Output of a DFT surrogate for known or invented materials (not first-principles results).

48.3La2O3-18.3Al2O3-33.3SiO2 glass (mol%) by an ML model of a learned potential -> dens. 5.0 g/cm3
MgLa contact to SiGe(110) by ML-r2SCAN with HSE06 band edges (remark: this method failed a lab check) -> n-SBH 0.7 eV
CdLi2Se4Sn (I-42m, tetragonal), antisite Sn on the Li sublattice by ML-HSE (remark: further charges may be stable) -> ε(0/+) − Ev 2.1 eV
tetragonal Ta5Si3(100) covered by rock-salt NdTe(100) by ML-r2SCAN+rVV10 (remark: this method failed a lab check) -> W_sep 1.9 J m⁻²